{"formula": "Ba3As2O8(0001) on a Si(110) substrate, fit 2", "xc": "ML-r²SCAN+rVV10", "remark": "this method failed a lab check", "separation work [J/m^2]": 0.2}
{"formula": "TaAs2(20-1) on a K2PtS2(011) substrate", "xc": "ML-r²SCAN+rVV10", "remark": "this method failed a lab check", "separation work [J/m^2]": 0.5}
{"formula": "InSb(110) on a Ga2AsP(001) [zincblende (100)] substrate", "xc": "ML-r²SCAN+rVV10", "remark": "this method failed a lab check", "separation work [J/m^2]": 0.7}
{"formula": "Sr(10-11) on a ScSe(100) substrate", "xc": "ML-r²SCAN+rVV10", "remark": "this method failed a lab check", "separation work [J/m^2]": 0.8}
{"formula": "ZrOS(100) on a ZnSe2(100) substrate", "xc": "ML-r²SCAN+rVV10", "remark": "this method failed a lab check", "separation work [J/m^2]": 1.2}
{"formula": "I41/amd YSi2(101) on R-3c Al2O3(01-12), fit 3", "xc": "ML-r²SCAN+rVV10", "remark": "this method failed a lab check", "separation work [J/m^2]": 1.1}
{"formula": "LaH2(111) on a SrTiO3(100) substrate", "xc": "ML-r²SCAN+rVV10", "remark": "this method failed a lab check", "separation work [J/m^2]": 1.8}
{"formula": "V5Si3(100) on a t-ZrO2(001) substrate", "xc": "ML-r²SCAN+rVV10", "remark": "this method failed a lab check", "separation work [J/m^2]": 2.4}
{"formula": "Pnma AlO2H(100) on P63mc InN(0001)A", "xc": "ML-r²SCAN+rVV10", "remark": "this method failed a lab check", "separation work [J/m^2]": 1.0}
{"formula": "PbTe(100) on a CdSnP2(100) substrate", "xc": "ML-r²SCAN+rVV10", "remark": "this method failed a lab check", "separation work [J/m^2]": 0.5}
{"formula": "LaRhO3(001) on a Mg2GeO4(110) substrate", "xc": "ML-r²SCAN+rVV10", "remark": "this method failed a lab check", "separation work [J/m^2]": 3.5}
{"formula": "Pm-3m Na3OCl(110) on Cmcm Ta3N5(001), fit 2", "xc": "ML-r²SCAN+rVV10", "remark": "this method failed a lab check", "separation work [J/m^2]": 1.9}
{"formula": "Y4C5(100) on a MoSi2(101) substrate, fit 3", "xc": "ML-r²SCAN+rVV10", "remark": "this method failed a lab check", "separation work [J/m^2]": 2.2}
{"formula": "WC(10-10) on a Si(110) substrate, fit 4", "xc": "ML-r²SCAN+rVV10", "remark": "this method failed a lab check", "separation work [J/m^2]": 3.3}
{"formula": "Fm-3m Ag(100) on P63/mmc MnTe(0001)", "xc": "ML-r²SCAN+rVV10", "remark": "this method failed a lab check", "separation work [J/m^2]": 1.0}
{"formula": "YNi2(111) on a Ba2HfS4(001) substrate", "xc": "ML-r²SCAN+rVV10", "remark": "this method failed a lab check", "separation work [J/m^2]": 1.5}
{"formula": "LaSeF(10-14) on a CaS(100) substrate", "xc": "ML-r²SCAN+rVV10", "remark": "this method failed a lab check", "separation work [J/m^2]": 0.8}
{"formula": "NaF(100) on a BaHfN2(001) substrate", "xc": "ML-r²SCAN+rVV10", "remark": "this method failed a lab check", "separation work [J/m^2]": 0.4}
{"formula": "VP(10-10) on a ZnTe(110) substrate", "xc": "ML-r²SCAN+rVV10", "remark": "this method failed a lab check", "separation work [J/m^2]": 0.6}
{"formula": "BeF2(10-11) on an orthorhombic CaSnO3(001) substrate, fit 2", "xc": "ML-r²SCAN+rVV10", "remark": "this method failed a lab check", "separation work [J/m^2]": 1.7}
{"formula": "tetragonal MoO2(100) on a Ba2HfS4(001) substrate", "xc": "ML-r²SCAN+rVV10", "remark": "this method failed a lab check", "separation work [J/m^2]": 0.6}
{"formula": "Mg(10-10) on a Ba3MgNb2O9(11-20) substrate", "xc": "ML-r²SCAN+rVV10", "remark": "this method failed a lab check", "separation work [J/m^2]": 1.1}
{"formula": "Al4C3(0001) on a CuGaS2(101) substrate", "xc": "ML-r²SCAN+rVV10", "remark": "this method failed a lab check", "separation work [J/m^2]": 0.6}
{"formula": "A15 W(100) on a ScOF(0001) [R-3m] substrate", "xc": "ML-r²SCAN+rVV10", "remark": "this method failed a lab check", "separation work [J/m^2]": 0.7}